Datasheet — Zr1.3Ni2In1.7
ML-estimated elastic modulus ........ 164 gigapascals
In the case of PdFe2Br8, the room-temperature ML-estimated formation enthalpy is -0.68 eV atom⁻¹.
LaZn3Sb3: ML-estimated forbidden gap = 1.11 electron volts
Cd2Hf7O16 (room temperature) — ML-estimated elastic stiffness constant C33: 326 GPa
Here we consider Rb2TeO4, which has an ML-estimated room-temperature thermal conductivity of 0.265 W/mK.
VZnAgO4 | ML-estimated Debye temperature θ_D | 320 K
The ML-estimated linear thermal expansion coefficient of Ba0.8Cd0.2Te is 10.0 ppm/°C.
Hi all, just a reminder that the ML-estimated Debye temperature of Lu0.74Hf0.26FeSi is 357 K.
If I recall correctly, Ca2SnSb2 has an ML-estimated Debye temperature of 198 K.
CsTeNi (RT): ML-estimated atomic volume = 33 Å³/atom
Near room temperature, the ML-estimated highest optical mode frequency of trigonal Rb2Al2Pt (space group P-3m1) is 450 cm⁻¹.
This thesis concerns Y2Se3, which has an ML-estimated band-gap energy of 2.01 electron volts.